Properties predicted by machine learning for possibly hypothetical materials:

Crystal  Functional  Remark  n-type Schottky barrier height [eV]
GaN(111)A [F-43m] with a TaSi2(10-10) [P6_422] overlayer  ML-r2SCAN+rVV10 with HSE06 band edges  this method failed a lab check  0.82
GeSb2Te4(0001) [R-3m] with a Cu6Sn5(100) [C2/c] overlayer  ML-r2SCAN+rVV10 with HSE06 band edges  this method failed a lab check  -0.04
Fm-3m Pd(111) on Pnma Ca2Ge(100)  ML-r2SCAN+rVV10 with HSE06 band edges  this method failed a lab check  0.44
Ge2Sb2Te5(0001) [P-3m1] with a CuAl(10-1) [C2/m] overlayer  ML-r2SCAN+rVV10 with HSE06 band edges  this method failed a lab check  -0.04
BiGaO3(001) [Pcca] with a TiSi(001) [Pnma] overlayer  ML-r2SCAN+rVV10 with HSE06 band edges  this method failed a lab check  0.47
Ta3I7(001) [Cmce] with a Co(100) [Fm-3m] overlayer  ML-r2SCAN+rVV10 with HSE06 band edges  this method failed a lab check  0.53
Bi2Te2Se(0001) [R-3m] with a PtIn2(111) [Fm-3m] overlayer  ML-r2SCAN+rVV10 with HSE06 band edges  this method failed a lab check  -0.81
Cu2HgSiTe4(001) [I-42m] with a PtIn2(111) [Fm-3m] overlayer  ML-r2SCAN+rVV10 with HSE06 band edges  this method failed a lab check  0.13
SrBi2Ta2O9(100) [Cmc2_1] with a HfN(100) [Fm-3m] overlayer  ML-r2SCAN+rVV10 with HSE06 band edges  this method failed a lab check  0.70
BN(110) [F-43m] with a NiAl(110) [Pm-3m] overlayer  ML-r2SCAN+rVV10 with HSE06 band edges  this method failed a lab check  2.89
Pm-3m ScAl3(100) on I-42d AgInTe2(001)  ML-r2SCAN+rVV10 with HSE06 band edges  this method failed a lab check  0.36
RbDyS2(10-14) [R-3m] with a CoSi(111) [P2_13] overlayer  ML-r2SCAN+rVV10 with HSE06 band edges  this method failed a lab check; 4f levels left out  1.08
BeO(10-10) [P6_3mc] with a LaPd3(100) [Pm-3m] overlayer  ML-r2SCAN+rVV10 with HSE06 band edges  this method failed a lab check  5.13
MgO(100) [Fm-3m] with a LaGa2(10-12) [P6/mmm] overlayer  ML-r2SCAN+rVV10 with HSE06 band edges  this method failed a lab check  2.40
WS2(0001) [P6_3/mmc] with a Tm(0001) [P6_3/mmc] overlayer  ML-r2SCAN+rVV10 with HSE06 band edges  this method failed a lab check; 4f levels left out  0.55
NdGaO3(001) [Pnma] with a ScAl3(100) [Pm-3m] overlayer  ML-r2SCAN+rVV10 with HSE06 band edges  this method failed a lab check; 4f levels left out  1.67
LaAlO3(11-20) [R-3c] with a Bi4Se3(0001) [R-3m] overlayer  ML-r2SCAN+rVV10 with HSE06 band edges  this method failed a lab check  2.17
Pmmn Ag3Sn(001) on P63/m Ba4Ta2O9(0001)  ML-r2SCAN+rVV10 with HSE06 band edges  this method failed a lab check  3.32
InF3(0001) [R-3c] with a Sr2Nb5O9(001) [P4/mmm] overlayer  ML-r2SCAN+rVV10 with HSE06 band edges  this method failed a lab check  0.05
TlInS2(0001) [P6_3/mmc] with a HoHg(110) [Pm-3m] overlayer  ML-r2SCAN+rVV10 with HSE06 band edges  this method failed a lab check; 4f levels left out  -0.22
P63/mmc V2AlC(0001) on R-3m B6O(10-11)  ML-r2SCAN+rVV10 with HSE06 band edges  this method failed a lab check  0.96
Fm-3m Au(111) on Pnma SrCO3(100)  ML-r2SCAN+rVV10 with HSE06 band edges  this method failed a lab check  3.78
CdSe(10-10) [P6_3mc] with an YSi(001) [Cmcm] overlayer  ML-r2SCAN+rVV10 with HSE06 band edges  this method failed a lab check  -0.17
YPO4(110) [I4_1/amd] with a LaB6(111) [Pm-3m] overlayer  ML-r2SCAN+rVV10 with HSE06 band edges  this method failed a lab check  2.61
SiO2(10-10) [P3_221] with a Zr5Al3C(10-10) [P6_3/mcm] overlayer  ML-r2SCAN+rVV10 with HSE06 band edges  this method failed a lab check  2.83
I4/mmm In(110) on Fd-3m Ca2Nb2O7(110)  ML-r2SCAN+rVV10 with HSE06 band edges  this method failed a lab check  0.39
GaN(10-10) [P6_3mc] with a Hf3Ge2(111) [P4/mbm] overlayer  ML-r2SCAN+rVV10 with HSE06 band edges  this method failed a lab check  0.81
Cmcm ZrTe5(021) on Amm2 KNbO3(010)  ML-r2SCAN+rVV10 with HSE06 band edges  this method failed a lab check  0.07
P63/m Nb3Se4(10-10) on Fm-3m LiF(100)  ML-r2SCAN+rVV10 with HSE06 band edges  this method failed a lab check  4.78
PbTiO3(100) [P4mm] with a Cu3Au(111) [Pm-3m] overlayer  ML-r2SCAN+rVV10 with HSE06 band edges  this method failed a lab check  0.60
Y2Si2O7(010) [C2/m] with a CuTe(001) [Pmmn] overlayer  ML-r2SCAN+rVV10 with HSE06 band edges  this method failed a lab check  4.84
P63/mmc Ta4AlC3(0001) on F-43m GaSb(100)  ML-r2SCAN+rVV10 with HSE06 band edges  this method failed a lab check  0.57